# Surrogate-model predictions (not first-principles results)

When Ac migration by the vacancy mechanism in AcNbO4 (space group C2/m) (charge: 3, path: the easiest) is calculated with ML-r²SCAN on a learned potential's paths, the activation barrier for hopping is 1.96 eV.
We ran ML-r2SCAN meta-GGA on Cu2ZrTe2S (space group No. 12) (temp. 300 K) and found that its k_L (no isotope scattering) is 2.57 W/m-K.
We ran ML-r²SCAN on a learned potential's paths on migration of the Rh vacancy in intermetallic MgRh6Ir (space group No. 225) (path: the easiest) and found that its activation barrier for hopping is 1.80 eV.
When La2Y2CrPS2 (space group No. 63) is calculated with ML-r2SCAN meta-GGA, the shear elastic modulus is 46.2 GPa.
We ran ML-r²SCAN+U on BiCoSO6 (space group No. 163) and found that its ε(0) is 27.9.
We ran ML-r2SCAN meta-GGA on Mg3B2WN6 (space group Fmmm) and found that its estimated VBM–CBM gap is 1.16 eV.
We ran ML-r2SCAN meta-GGA on lithium niobium sulfide (Li5Nb7S14) (space group No. 15) and found that its plasma energy is 1.38 eV.
When Ba4La4Sb2Rh (space group No. 12) is calculated with ML-r2SCAN meta-GGA, the shear elastic modulus is 11.9 GPa.
We ran ML-r²SCAN with hybrid band edges on amorphous BeSiO3 on monolayer WSe2 (remark: a learned potential made the glass; this method failed a lab check) and found that its CBO (barrier for electrons) is 2.35 eV.
When the N_O defect in cadmium arsenate (Cd3(AsO4)2) (space group No. 14) is calculated with ML-HSE06 hybrid DFT (remark: further charges may be stable), the (+1/0) donor level above the valence band is 1.07 eV.
We ran ML-r²SCAN+rVV10 on LiF(100) grown on trigonal Si3N4(10-10) (remark: this method failed a lab check) and found that its W_sep is 1.33 J/m^2.
When S-Se-As glass (34 at.% Se and 14 at.% As, balance S) is calculated with ML-HSE06 hybrid DFT (remark: a learned potential made the glass), the estimated bandgap without tail states is 2.58 eV.